Surrogate-model predictions

cubic HgPo (100) on a rhombohedral RbNdO2 (0001) substrate
functional: ML-estimated r²SCAN+rVV10
remark: this method failed a lab check: work of separation
work of separation: 0.62 J/m²

K (110)/rutile-structured SiO2 (110)
functional: ML-estimated r²SCAN+rVV10
remark: this method failed a lab check: a work of adhesion's change between two substrates
work of separation: 0.89 J/m²

TaN (11-20) [P-62m] on a tetragonal TiAlN2 (001) [rock salt (100)] substrate
functional: ML-estimated r²SCAN+rVV10
work of separation: 3.88 J/m²

tetragonal MoSi2 (001) on a cubic NiAl (110) substrate
functional: ML-estimated r²SCAN+rVV10
work of separation: 2.94 J/m²

C2/c V2Se9(110) on Fm-3m SrO(100)
functional: ML-estimated r²SCAN+rVV10
work of separation: 0.47 J/m²

P4/mmm MnPt(001) on Ccce AuSn4(010)
functional: ML-estimated r²SCAN+rVV10
work of separation: 2.43 J/m²

cubic Cs (110) on a hexagonal YB2 (10-11) substrate
functional: ML-estimated r²SCAN+rVV10
work of separation: 0.68 J/m²

cubic Ac (111) on a cubic Ta (100) substrate
functional: ML-estimated r²SCAN+rVV10
work of separation: 2.51 J/m²

Pnma ZrPtGe(100) on P6422 TaSi2(10-10)
functional: ML-estimated r²SCAN+rVV10
work of separation: 4 J/m²

trigonal Ge2Sb2Te5 (0001) on an orthorhombic MgB4 (100) substrate
functional: ML-estimated r²SCAN+rVV10
work of separation: 0.52 J/m²

cubic ScS (100) on a cubic Co (100) substrate
functional: ML-estimated r²SCAN+rVV10
work of separation: 2.11 J/m²

cubic Au (111) on a hexagonal Ru7B3 (0001) substrate
functional: ML-estimated r²SCAN+rVV10
work of separation: 3.2 J/m²

Ce (001)/baddeleyite-structured HfO2 (−111)
functional: ML-estimated r²SCAN+rVV10
remark: this method failed a lab check: a work of adhesion's change between two substrates
work of separation: 1.83 J/m²

Fm-3m Ag(110) on P3121 IrGe4(10-11)
functional: ML-estimated r²SCAN+rVV10
work of separation: 1.66 J/m²

hexagonal Nb3Se4 (10-10) on a cubic BeS (110) substrate
functional: ML-estimated r²SCAN+rVV10
remark: this method failed a lab check: work of separation
work of separation: 1.14 J/m²

cubic NaBr (100) on a monoclinic InTaO4 (110) substrate
functional: ML-estimated r²SCAN+rVV10
work of separation: 0.39 J/m²

cubic Nb (100) on a monoclinic Cu6Sn5 (110) substrate
functional: ML-estimated r²SCAN+rVV10
work of separation: 3.46 J/m²

tetragonal CrO2 (110) on a cubic Ti2C (100) substrate
functional: ML-estimated r²SCAN+rVV10
work of separation: 6.51 J/m²

Cmce CoGe2(111) on P63/mmc Hf(10-11)
functional: ML-estimated r²SCAN+rVV10
work of separation: 3.77 J/m²

tetragonal In (001) on a monoclinic CoGe (110) substrate
functional: ML-estimated r²SCAN+rVV10
work of separation: 2.39 J/m²

P63/mmc Ti3SiC2(0001) on Fm-3m GeTe(100)
functional: ML-estimated r²SCAN+rVV10
remark: this method failed a lab check: work of separation
work of separation: 3.26 J/m²

Pm-3m ZrRh3(111) on P63/mmc Hf3Al3C5(0001)
functional: ML-estimated r²SCAN+rVV10
work of separation: 4.06 J/m²

hexagonal SrPd5 (0001) on a hexagonal Na3Sb (0001) substrate
functional: ML-estimated r²SCAN+rVV10
remark: this method failed a lab check: work of separation
work of separation: 2.13 J/m²

orthorhombic PtSi (100) on an orthorhombic Na2PtO2 (011) substrate
functional: ML-estimated r²SCAN+rVV10
remark: this method failed a lab check: work of separation
work of separation: 1.23 J/m²

P6/mmm YCu5(11-21) on Pnma Fe3C(110)
functional: ML-estimated r²SCAN+rVV10
work of separation: 3.27 J/m²

Pm-3m VIr3(100) on Pnma YScO3(100)
functional: ML-estimated r²SCAN+rVV10
remark: this method failed a lab check: work of separation
work of separation: 2.47 J/m²

tetragonal WO3 (001) on a tetragonal SrTiN2 (001) substrate
functional: ML-estimated r²SCAN+rVV10
work of separation: 0.86 J/m²

cubic Cu (111) on an orthorhombic Ba5Sb4 (201) substrate
functional: ML-estimated r²SCAN+rVV10
remark: this method failed a lab check: work of separation
work of separation: 1.5 J/m²

orthorhombic TiB (001) on a rhombohedral RbLuSe2 (10-14) substrate
functional: ML-estimated r²SCAN+rVV10
remark: this method failed a lab check: work of separation
work of separation: 1.19 J/m²

tetragonal Ta3B2 (111) on an orthorhombic KCuO2 (010) substrate
functional: ML-estimated r²SCAN+rVV10
remark: this method failed a lab check: work of separation
work of separation: 4.27 J/m²

Pm-3m HfIr3(100) on P63/mmc MnTe(10-12)
functional: ML-estimated r²SCAN+rVV10
remark: this method failed a lab check: work of separation
work of separation: 2.84 J/m²

cubic LaN (100) on a tetragonal HfO2 (100) substrate
functional: ML-estimated r²SCAN+rVV10
work of separation: 1.13 J/m²